Formula & Space group & System & Theory & Ionisation energy [eV] \\
\hline
SrTi(BO₃)₂ (0001) surface & R-3, rhombohedral & from the bulk band edges & ML-HSE06 & 5.36 \\
Rb₂PaF₇ (001) surface & C2/c, monoclinic & from the bulk band edges & ML-r2SCAN & 8.70 \\
Ca₂P₂S₆ (010) surface & P2₁/c, monoclinic & from the bulk band edges & ML-r2SCAN & 6.55 \\
GaSb3O6 & Cc & (010) surface, from the bulk band edges & ML-r2SCAN & 6.46 \\
Cd₂Yb(BO₃)₂Cl (01-15) surface & R3m, rhombohedral & from the bulk band edges & ML-r2SCAN & 6.56 \\
Na5SiB3P4 & P-1 & (-141) surface, from the bulk band edges & ML-r2SCAN & 3.79 \\
BeGeN₂ (100) surface & Pna2₁, orthorhombic & from the bulk band edges & ML-HSE06 & 6.84 \\
Cs₃Co(CO₂)₆ (100) surface & Fm-3, cubic & from the bulk band edges & ML-r2SCAN+U & 5.75 \\
Sr₂HfO₄ (111) surface & Pbam, orthorhombic & from the bulk band edges & ML-r2SCAN & 4.49 \\
In₈Cl₇O₈F (100) surface & Pbca, orthorhombic & from the bulk band edges & ML-HSE06 & 8.55 \\
NaHCl₂ (101) surface & I4/mcm, tetragonal & from the bulk band edges & ML-r2SCAN & 7.64 \\
PbTa₂S₂O₆F₆ (11-2) surface & P-1, triclinic & from the bulk band edges & ML-r2SCAN+rVV10 & 7.94 \\
Cs2SnCl6 & Fm-3m & (110) surface, from the bulk band edges & ML-r2SCAN+rVV10 & 7.72 \\
FeSbO₃ (11-20) surface & R3m, rhombohedral & from the bulk band edges & ML-r2SCAN+U & 6.82 \\
Cu₃Ga₉O₁₆ (110) surface & P-1, triclinic & from the bulk band edges & ML-HSE06 & 6.37 \\
Ca₃GaN₃ (21-30) surface & P6₃/m, hexagonal & from the bulk band edges & ML-r2SCAN+rVV10 & 3.37 \\